Task: estimate the ML-DFT-r2SCAN result for ZnCr(CN)4 (P4_2/mcm, No. 132).
Answer: mean longitudinal polar phonon 43.4 meV

Q: What does ML-DFT-r2SCAN give for K2TiOSe2 (P21/c)?
A: The mean longitudinal polar phonon is 28.4 meV.